Task: estimate the ML-r2SCAN result for ScNi2Ga on top of GaP(110).
Answer: interfacial energy 0.13 J/m^2

Task: estimate the ML-r2SCAN result for Ir2P on top of InAlP2(110).
Answer: interfacial energy 0.65 J/m^2

Q: What does ML-r2SCAN give for AuCu3 on top of GaN(10-10)?
A: The interfacial energy is 1.73 J/m^2.

Q: What does ML-r2SCAN give for Ta2AlC on ZnO(000-1)?
A: The interfacial energy is -3.30 J/m^2.

Task: estimate the ML-r2SCAN result for NbGe2 on top of GaP(100).
Answer: interfacial energy 1.16 J/m^2

Task: estimate the ML-r2SCAN result for YGa2 on top of GaN(0001).
Answer: interfacial energy 1.10 J/m^2

Task: estimate the ML-r2SCAN result for Mg2Cu on top of BP(110).
Answer: interfacial energy 1.27 J/m^2

Task: estimate the ML-r2SCAN result for IrGa on top of GaN(000-1).
Answer: interfacial energy 1.39 J/m^2

Q: What does ML-r2SCAN give for Zr2Cu on top of AlGaN2(0001)?
A: The interfacial energy is -0.76 J/m^2.

Task: estimate the ML-r2SCAN result for CuS on top of c-BN(001).
Answer: interfacial energy 3.97 J/m^2

Task: estimate the ML-r2SCAN result for Ti2AlC on 3C-SiC(001).
Answer: interfacial energy 0.42 J/m^2

Q: What does ML-r2SCAN give for CaSn3 on top of SiGe(110)?
A: The interfacial energy is 0.43 J/m^2.

Task: estimate the ML-r2SCAN result for LaPt2 on top of InGaP2(110).
Answer: interfacial energy 0.13 J/m^2

Q: What does ML-r2SCAN give for HfPt3 on top of c-BN(001)?
A: The interfacial energy is 4.35 J/m^2.

Task: estimate the ML-r2SCAN result for V3Sb on top of AlN(0001).
Answer: interfacial energy 2.34 J/m^2

Task: estimate the ML-r2SCAN result for RhTe2 on top of CdTe(001).
Answer: interfacial energy 0.66 J/m^2

Task: estimate the ML-r2SCAN result for Ti2AlN on Ge(110).
Answer: interfacial energy -0.42 J/m^2

Q: What does ML-r2SCAN give for CaGe on top of GaN(0001)?
A: The interfacial energy is 1.21 J/m^2.

Task: estimate the ML-r2SCAN result for YPt3 on top of InP(100).
Answer: interfacial energy 0.03 J/m^2

Q: What does ML-r2SCAN give for ZrNi2Ga on top of Si(110), with segregated Bi?
A: The interfacial energy is 0.49 J/m^2.

Q: What does ML-r2SCAN give for Yb3Ge5 on top of Si(110)?
A: The interfacial energy is 0.60 J/m^2.

Task: estimate the ML-r2SCAN result for CuS2 on top of c-BN(110).
Answer: interfacial energy 3.02 J/m^2

Q: What does ML-r2SCAN give for LuB2 on CdTe(001)?
A: The interfacial energy is 0.81 J/m^2.

Task: estimate the ML-r2SCAN result for ErAs on top of SiGe(100).
Answer: interfacial energy 1.08 J/m^2

Q: What does ML-r2SCAN give for ScNi on top of BAs(001)?
A: The interfacial energy is -0.21 J/m^2.

Q: What does ML-r2SCAN give for Mg5Ga2 on top of ZnS(001)?
A: The interfacial energy is -0.45 J/m^2.

Q: What does ML-r2SCAN give for YB2 on CdS(10-10)?
A: The interfacial energy is -0.46 J/m^2.

Task: estimate the ML-r2SCAN result for NbAu2 on top of 4H-SiC(000-1).
Answer: interfacial energy 1.78 J/m^2

Q: What does ML-r2SCAN give for Os on GaN(0001)?
A: The interfacial energy is 2.80 J/m^2.

Q: What does ML-r2SCAN give for Zr2Ag on top of AlGaN2(000-1)?
A: The interfacial energy is -0.73 J/m^2.

Task: estimate the ML-r2SCAN result for Hf2Pd on InGaAs2(001).
Answer: interfacial energy 0.10 J/m^2

Task: estimate the ML-r2SCAN result for VSn2 on 3C-SiC(001).
Answer: interfacial energy 2.00 J/m^2